scandium digermanide (ScGe2) (space group Cmcm), (012) slab by an ML model of the study of adsorption in HSE06 (starting from r2SCAN's structures) => E_ads(N) from HSE06 -0.38 eV
Zr2TcTl(001) (space group P4/mmm) by an ML model of the study of adsorption in HSE06 (starting from r2SCAN's structures) => CO adsorption energy (HSE06) -3.10 eV
Rh2VGe(110) (space group Fm-3m) by ML-BEEF-vdW, on RPBE's structures => N adsorption energy (BEEF-vdW) -1.12 eV
VMg3 (space group I4/mmm), (112) surface by ML-r2SCAN => r²SCAN ΔE_ads(H) -0.75 eV
W5ReGa12 (space group Cmmm), (100) surface by an ML model of the study of adsorption in HSE06+D4 (starting from r2SCAN's structures) => HSE06+D4 adsorption energy of chlorine -1.30 eV
ScFePd3Rh3 (space group P4/mmm), (001) surface by ML-RPBE => adsorption energy of atomic hydrogen at the GGA-RPBE level -0.29 eV
LaAu3Zn5(10-10) (space group P63/mmc) by an ML model of the study of adsorption in HSE06 (starting from r2SCAN's structures) => E_ads(C) from HSE06 3.28 eV
HfRhZn2 (space group Cmcm), (010) surface by ML-r2SCAN => r²SCAN ΔE_ads(C) 2.74 eV
GdCuS2(110) (space group P21/c) by ML-RPBE => DFT-RPBE CH3 adsorption energy 1.48 eV
LaHg2As3(120) (space group Cmcm) by ML-r2SCAN => r²SCAN ΔE_ads(O) -0.29 eV
gallium phosphide (GaP) (space group F-43m), (100) slab by an ML model of the study of adsorption in HSE06+D4 (starting from r2SCAN+rVV10's structures) => HSE06+D4 adsorption energy of hydrogen 0.03 eV
TbMgGa(101) (space group Pnma) by ML-RPBE => DFT-RPBE CH3 adsorption energy 0.11 eV
Zr3Sc2V3B16 (space group C2), (101) surface by an ML model of the study of adsorption in HSE06 (starting from r2SCAN's structures) => E_ads(H) from HSE06 -1.12 eV
HfVZn2CoCu(031) (space group Amm2) by ML-RPBE => adsorption energy of atomic nitrogen at the GGA-RPBE level -1.47 eV
MgCo2GePdSe (space group R-3m), (11-26) surface by an ML model of the study of adsorption in HSE06+D4 (starting from r2SCAN's structures) => HSE06+D4 adsorption energy of hydrogen -0.56 eV
V5Bi4S4 (space group C2/m), (110) surface by ML-r2SCAN => r²SCAN ΔE_ads(H) -0.04 eV
Sr5CaMg(100) (space group P4/mmm) by ML-r2SCAN => r²SCAN ΔE_ads(H) -0.81 eV
K2Pt2As(0001) (space group P-3m1) by ML-RPBE => adsorption energy of atomic oxygen at the GGA-RPBE level 0.55 eV
Sc4Ag3Au(100) (space group P4/mmm) by ML-r2SCAN => r²SCAN ΔE_ads(H) -0.94 eV
MgTaPd2(101) (space group P4/mmm) by ML-RPBE => adsorption energy of atomic sulfur at the GGA-RPBE level -2.55 eV
ZrSi3O8(100) (space group Immm) by ML-r2SCAN => energy of adsorption of OH (r²SCAN meta-GGA) 1.64 eV
VNi9Sn2(101) (space group P4/mmm) by ML-r2SCAN => r²SCAN ΔE_ads(H) -1.00 eV
ZrO2 (space group Cmcm), (027) surface by an ML model of the study of adsorption in HSE06 (starting from r2SCAN's structures) => E_ads(N) from HSE06 2.54 eV
ThAuAs2(112) (space group Cmcm) by an ML model of the study of adsorption in HSE06+D4 (starting from r2SCAN's structures) => E_ads of COOH (HSE06+D4) -1.52 eV
zinc zirconate (ZnZrO3) (space group R-3), (0001) slab by ML-r2SCAN => r²SCAN ΔE_ads(H) 1.46 eV
strontium aluminate (SrAl2O4) (space group Pnma), (100) slab by ML-RPBE => adsorption energy of atomic nitrogen at the GGA-RPBE level 2.09 eV
dinickel boride (Ni2B) (space group I4/mcm), (100) slab by ML-RPBE => adsorption energy of atomic oxygen at the GGA-RPBE level -0.27 eV
ordered RhIn0.5Al0.5(110) (space group Fm-3m) by ML-r2SCAN => r²SCAN ΔE_ads(O) -0.03 eV
Ca2VCl6 (space group C2/m), (13-3) surface by ML-RPBE => adsorption energy of atomic carbon at the GGA-RPBE level 4.55 eV
AlN2(10-1) (space group C2/c) by ML-RPBE => DFT-RPBE OH adsorption energy 0.22 eV
HfYMnNi3(11-20) (space group R3m) by an ML model of the study of adsorption in HSE06+D4 (starting from r2SCAN's structures) => E_ads of CO (HSE06+D4) -2.67 eV
FeCo6BAs8 (space group P31m), (10-11) surface by ML-RPBE => DFT-RPBE OH adsorption energy -0.14 eV